Within ML-r2SCAN, the (30-2) surface of Pr2Ti3Si4 (space group P21/c) is found to have a surface energy of 1.6 J/m2. Within ML-r²SCAN+rVV10 with HSE06 band edges, orthorhombic FeAl3Si2 (110) on top of rhombohedral Ga2O3 (10-11) (remark: this method failed a lab check) is found to have an electron barrier of 0.2 eV. CMnRu2Sc(201) surface (space group P4/mmm, tetragonal) was studied in ML-r2SCAN, where its work function equals 4.1 eV. Within ML-r²SCAN+rVV10, the AlN (11−20)–TiAl (101) interface (remark: this method failed a lab check) is found to have a work of separation of 2.3 J/m². Within ML-r²SCANh, Mg2ZrSn(SeO4)6 (space group R3) is found to have an estimated band gap of 5.0 eV. Within ML-r²SCAN with HSE06 band edges, Al replacing Bi in BiCaSr2N (space group #123) (remark: further charges may be stable) is found to have a transition level above valence band (0/-1) of 0.3 eV. amorphous Co54Ta28Hf18 was studied in ML-r2SCAN (remark: a learned potential made the glass), where its density equals 13.1 g/cm³. La2Mn2Pt9Si3Sr6(111) surface (space group Pmm2, orthorhombic) was studied in ML-r2SCAN, where its surface energy equals 0.9 J/m2.